# ML estimates for known or invented materials (not first-principles results)

When ErGa$_2$Pt$_3$ (P4/nbm, tetragonal) is calculated with ML-DFT (r2SCAN), the total density of states (TDOS) at E$_F$ is 0.350 per eV per atom.

When AlC$_{18}$Cs$_2$Fe$_3$ (P1, triclinic) is calculated with ML-r2SCAN+rVV10, the total density of states (TDOS) at E$_F$ is 0.125 per eV per atom.

We ran ML-DFT (r2SCAN) on La3Ge3Ga2 (Cmcm) and found that its total density of states (TDOS) at E$_F$ is 0.426 per eV per atom.

We ran ML-DFT (r2SCAN) on YZrAu2 (Pmma) and found that its total density of states (TDOS) at E$_F$ is 0.65 per eV per atom.

We ran ML-DFT (r2SCAN) on Pt5GaTe (P4/mmm) and found that its total density of states (TDOS) at E$_F$ is 0.530 per eV per atom.

When Ge$_6$SiV$_{10}$ (P$\bar{3}$1m, trigonal) is calculated with ML-DFT (r2SCAN), the total density of states (TDOS) at E$_F$ is 0.64 per eV per atom.

We ran ML-DFT (r2SCAN) on Ge$_4$LuNi$_{30}$Zn$_{10}$ (P2$_1$/m, monoclinic) and found that its total density of states (TDOS) at E$_F$ is 0.63 per eV per atom.

When Al$_6$C$_{18}$Zr$_{29}$ (R$\bar{3}$, rhombohedral) is calculated with ML-DFT (r2SCAN), the total density of states (TDOS) at E$_F$ is 0.366 per eV per atom.